Rough figures, taken from calculations and perturbed at random.

The energy change on moving the impurity from the main interface site to a substitutional site in the silicon interior obtained with approximate HSE for S in place of Ge or Si at the interface of Si0.5Ge0.5 on Si(111) (1.95×10¹⁴ per cm²) (remark: the alloy is an ordered stand-in) is about 0.1 eV.
[approximate r2SCAN+rVV10] The separation work for P213 RhSi(110) on P6/mmm LaZn5(11-21) is about 2.6 J/m2.
Approximate HSE | a S_{O}-Mg_{Ga} pair in beta-Ga2O3 | metastable transition level (4+/3+) below Ec | about 3.41 eV
Based on approximate HSE, the E_mig for 3D diffusion for P diffusing interstitially in rhombohedral AlLaO3 (No. 167, rhombohedral, charge state -1) (remark: r2SCAN's barrier changed by -0.32 eV from the smaller supercell to the larger, so it may not be converged in the cell's size) is estimated at 1.1 eV.
The donor level (1+/0) above Ev for a Sc_{Al}-B_{Al} pair in wurtzite AlN (No. 186), according to approximate r²SCAN, is 0.15 eV.
The approximate HSE06 with spin–orbit coupling E_seg (bulk → site) for Si-site S at the junction of amorphous Ti0.33(Si,Ge)0.67 with Si0.5Ge0.5 (sample no. 4, layer 4, site no. 2, local environment: 3 Ge, 1 Si) is -0.35 eV.
With exchange and correlation described by approximate HSE, the complex binding energy (Hf_{Zr}^{×} + V_{Zr}^{×} -> (Hf_{Zr}-V_{Zr})^{×}, positive if bound) for a V_{Zr}-Hf_{Zr} pair in monoclinic ZrO2 (remark: the host may rearrange around Hf_Zr–v_Zr(0); Hf_Zr–v_Zr can rearrange into a lower defect; the host may rearrange around v_Zr(0); v_Zr can rearrange into a lower defect) is about 0.09 eV.
Note that the approximate r²SCAN donor level (1+/0) above Ev for vanadium on the Si site next to Mg on the Si site in 4H-SiC (No. 186) is 0.32 eV.
For a system consisting of the ZnPS3/arsenene vdW heterojunction, the approximate r2SCAN+rVV10 with HSE06 band edges CBO (ZnPS3 relative to arsenene) is -0.11 eV.
For Ca on Al's site next to Ge on Al's site in wurtzite AlN (P63mc), the metastable acceptor level (0/1-) below Ec expected from approximate HSE is 0.21 eV.
Approximate HSE predicts the double acceptor level (1-/2-) below Ec for a V_{Ga}-As_{Ga} pair in zinc-blende GaAs (No. 216) (remark: As_Ga–v_Ga can rearrange into a lower defect) to be 0.0 eV.
Question: For a V_{Zr}-F_{O} pair in tetragonal ZrSiO4 (No. 141), what is the metastable acceptor level (0/1-) above Ev in approximate HSE? Answer: 1.20 eV.
